- Fr5Mg3Zn2Co5F30 [R-3], (01-12) surface: ML-r²SCAN valence band maximum below the vacuum level 6.83 eV
- Cu2CdGeO4 (110) [C2/c, no. 15]: ML-GGA-PBEsol valence band maximum below the vacuum level 4.73 eV